# Approximate values from a learned model for known or invented materials

We ran ML-DFT-HSE06 on BiFeDy₃S₇ in P2₁ (remark: 4f levels left out) and found that its estimated band gap is 2.12 eV.
When KBaNbSe4 in P-3m1 is calculated with ML-r2SCAN+rVV10, the energy of formation is -1.44 eV per atom.
We ran ML-DFT-r2SCAN on amorphous Hf58Ir42 oxynitride with 28% N (remark: a learned potential made the glass) and found that its static dielectric constant is 22.0.
We ran ML-r2SCAN+U on TlHf₂BiO₆ in R3 (remark: without LO-TO splitting) and found that its top optical phonon is 728 cm⁻¹.
We ran ML-r2SCAN with hybrid band edges on amorphous Ba₀.₉Lu₀.₁O₁.₀₅ on GaN (remark: a learned potential made the glass; this method failed a lab check) and found that its electron barrier is 0.78 eV.
When O-site Br (BrO) in Al₄Bi₂O₉ in Pbam is calculated with ML-r2SCAN with HSE06 band edges (remark: further charges may be stable), the transition level above valence band (0/-1) is 3.87 eV.
When the (1 1 0) facet of germanium monotelluride in Fm3̄m is calculated with ML-r2SCAN+rVV10, the work function is 4.45 eV.
We ran ML-r2SCAN+rVV10 with HSE06 band edges on the trigonal Li₂CeN₂ (0001)/trigonal ZrSe₂ (0001) heterojunction and found that its valence offset (film less substrate) is 0.13 eV.
We ran ML-DFT-r2SCAN on amorphous SiO2/HfO2 with an oxide layer of 50% Ba and 50% La, at 3.6×10¹⁴ cations/cm² (remark: a learned potential made the glass; this method failed a lab check; the HfO2 is largely crystalline) and found that its threshold shift is -1.063 V.
When WTa₂Ba₄O₁₂ in I4̄2m is calculated with ML-DFT-HSE06, the electronic permittivity is 4.08.
We ran ML-DFT-r2SCAN on crystalline Nb3TiN4 on amorphous Al2O3 with 4.5 O/nm² between them (remark: a learned potential made the glass; this method failed a lab check) and found that its effective work function is 5.33 eV.
We ran ML-DFT-r2SCAN on the Pt–Sr exchange defect in GaPtSr₂ in P2₁/m (charge: 0) and found that its energy to exchange two nearby atoms is 3.74 eV.
When amorphous Ti₀.₆₇Zr₀.₃₃O₂ is calculated with ML-r2SCAN+rVV10 (remark: a learned potential made the glass), the formation energy is -3.43 eV/atom.
When Ti in Ta at 450 K is calculated with ML-DFT-r2SCAN, the free energy of segregation to grain boundaries is -0.41 eV.
We ran ML-HSE06+SOC on the InAs/In₀.₀₆₂₅Ga₀.₉₃₇₅Sb heterojunction, coherently strained to (001)-oriented In₀.₈₁₂₅Ga₀.₁₈₇₅P (remark: this method failed a lab check) and found that its hole barrier from the first layer into the second is -0.75 eV.
When Ti₂BiO₄ in C2/c is calculated with ML-DFT-r2SCAN, the energy of formation is -2.71 eV per atom.
When LiTh6Ag2Sb3P6 in C2 is calculated with ML-r2SCAN+rVV10, the estimated band gap is 0.26 eV.
When Al₄BeS₇ in Cc is calculated with ML-DFT-r2SCAN (remark: without LO-TO splitting), the top optical phonon is 584 cm⁻¹.
We ran ML-DFT-r2SCAN on Co on a CdSe (0001) substrate and found that its interface energy is 1.78 J/m².
When Hf3Rh5 on 6H-SiC(0001) is calculated with ML-DFT-r2SCAN, the interface energy is 1.57 J/m².
When P-3m1 La2O2S(0001) on Pnnm CaCl2(010) is calculated with ML-r2SCAN+rVV10 (remark: this method failed a lab check), the work of separation is 0.64 J/m².
We ran ML-r2SCAN+rVV10 on Fd-3m ScNi2(110) on Fm-3m Cu(110), fit 2 (remark: this method failed a lab check) and found that its work of separation is 3.82 J/m².
We ran ML-DFT-r2SCAN on Sn₂Nd₃O in Pnma and found that its energy of formation is -1.59 eV per atom.
We ran ML-r2SCAN with HSE06 band edges on Sm on an AlGaN₂ (0001) substrate (remark: this method failed a lab check; 4f levels left out) and found that its electron barrier is 0.85 eV.